Crystal	Symmetry	Case	Functional	Remark	Result
orthorhombic NbHf$_{5}$Sr$_{5}$CsO$_{18}$	Pmmm, orthorhombic	-	ML-r2SCAN meta-GGA	-	static dielectric constant 53.6
orthorhombic AuAgF$_{4}$	Immm, orthorhombic	-	ML-r2SCAN+rVV10	-	hole mass 3.9 m_e
AuGa$_{2}$/3C-SiC(110) interface	-	-	ML-r2SCAN with HSE06 band edges	this method failed a lab check	electron barrier 0.68 eV
orthorhombic Au$_{2}$Tl$_{6}$Se	Immm, orthorhombic	-	ML-r2SCAN+rVV10	-	bulk modulus 35.5 GPa
orthorhombic Sr$_{2}$B$_{3}$H$_{7}$S$_{12}$	Pnma, orthorhombic	-	ML-r2SCAN+rVV10	-	hole mass 4.6 m_e
cubic MgNaAs	F$\bar{4}$3m, cubic	-	an ML model of an optimally tuned hybrid with spin-orbit coupling	-	estimated band gap 2.11 eV
orthorhombic Ga$_{2}$Sc$_{4}$LaCaSi$_{2}$S$_{2}$	Cmcm, orthorhombic	-	ML-r2SCAN meta-GGA	-	bulk modulus 81 GPa
CuZn(110) on V-ended VB2(0001) (aluminium diboride structure)	-	-	ML-r2SCAN+rVV10	this method failed a lab check	work of separation 4.18 J/m²
ML WSSe (Se side down)/TiTe$_{2}$	-	-	ML-r2SCAN+rVV10 with HSE06 band edges	this method failed a lab check	electron barrier 1.63 eV
orthorhombic C$_{3}$H$_{4}$NaN$_{3}$	Pna2$_{1}$, orthorhombic	-	ML-r2SCAN and r2SCAN+rVV10	-	electronic permittivity 2.51
cubic Ga$_{5}$La$_{3}$O$_{12}$	Ia$\bar{3}$d, cubic	-	ML-r2SCAN meta-GGA	-	static dielectric constant 13.7
non-crystalline SiO$_{2}$-Sc$_{2}$O$_{3}$-Al$_{2}$O$_{3}$ (molar ratio 73.4:19:7.6)	-	-	an ML model of a learned potential	-	density 2.66 g/cm³
orthorhombic Al$_{2}$BaS$_{4}$	Cccm, orthorhombic	-	ML-r2SCAN meta-GGA	without LO-TO splitting	highest zone-center phonon frequency 513 cm-1
monoclinic B$_{6}$H$_{5}$AlO$_{6}$As$_{2}$	P2$_{1}$/c, monoclinic	-	ML-r2SCAN+rVV10	-	mean electron effective mass 1.66 m_e
non-crystalline Y$_{0.86}$Zr$_{0.14}$O$_{1.46}$N$_{0.08}$	-	-	ML-r2SCAN meta-GGA	a learned potential made the glass	static dielectric constant 19.7
a-Al$_{2}$O$_{3}$ covered by crystalline W$_{3}$Zn	-	-	ML-r2SCAN meta-GGA	a learned potential made the glass	unrelaxed work of separation 2.42 J/m²
LaC2 on SiGe(001)	-	-	ML-r2SCAN with HSE06 band edges	this method failed a lab check	electron barrier 0.44 eV
Pt	-	dilute Al impurity	ML-r2SCAN meta-GGA	-	heat of solution from its element -2.96 eV
triclinic C$_{23}$H$_{40}$N$_{2}$O$_{5}$	P1, triclinic	-	ML-r2SCAN+rVV10	-	formation energy -0.26 eV/atom
cubic CuI(100) on top of BAs(110)	-	-	ML-r2SCAN+rVV10 with HSE06 band edges	-	valence offset (film less substrate) -0.23 eV
non-crystalline Nb$_{63}$Sb$_{18}$Ge$_{14}$Se$_{5}$	-	-	ML-r2SCAN with HSE06's shift	a learned potential made the glass; this method failed a lab check	estimated Tauc gap 2.56 eV
AgMg(110) on AlF3(01−12) (rhombohedral trifluoride structure)	-	-	ML-r2SCAN+rVV10	this method failed a lab check	work of separation 0.69 J/m²
La3In5O12	P2/m	-	ML-r2SCAN meta-GGA	-	mean electron effective mass 0.36 m_e
GaAs$_{0.4375}$Sb$_{0.5625}$/In$_{0.5}$Al$_{0.5}$As interface, pseudomorphic on GaSb(001)	-	-	ML-HSE06 + spin-orbit coupling	this method failed a lab check	hole barrier from the first layer into the second 0.59 eV
C16H13O3	P-1	-	ML-r2SCAN+rVV10	-	hole mass 8.0 m_e
HfV2As2	P4/nmm	(100) surface	an ML model of the study of adsorption in HSE06 (starting from r2SCAN's structures)	-	adsorption energy of HCOO by HSE06 -3.41 eV
monoclinic SmOF	P2$_{1}$/c, monoclinic	V$_{\mathrm{O}}$	ML-HSE06 hybrid DFT	further charges may be stable; 4f levels left out	transition level above valence band (+1/0) 4.44 eV
Bi4As2Se3	P-3m1	interstitial H	an ML model of the study of a defect (r2SCAN+rVV10, against HSE06's band edges)	further charges may be stable	defect's formation energy in mid-gap, under the growth that favours it 0.91 eV
Ni with Re in solid solution (900 K)	-	-	ML-r2SCAN meta-GGA	-	free energy of segregation to grain boundaries -0.16 eV
tetragonal Zn$_{2}$GeSnP$_{4}$	I$\bar{4}$, tetragonal	As$_{\mathrm{Sn}}$	ML-DD-RSH-CAM	further charges may be stable	transition level above valence band (+1/0) 1.31 eV
a-ZrO$_{2}$ covered by ZrTi	-	-	ML-r2SCAN meta-GGA	a learned potential made the glass	unrelaxed work of separation 4.51 J/m²
Mg$_{3}$La/AlGaN$_{2}$(0001) interface	-	-	ML-r2SCAN with HSE06 band edges	this method failed a lab check	electron barrier 0.90 eV